Task: estimate the ML-r²SCAN with HSE06 band edges result for a WP2 contact on SiGe(100) (remark: this method failed a lab check).
Answer: electron barrier 0.67 eV

Task: estimate the ML-HSE06 with spin-orbit coupling where it matters, averaged at 300 K result for cubic BiKRb2F6 (Fm-3m, No. 225).
Answer: mean hole mass in HSE06 2.58 mₑ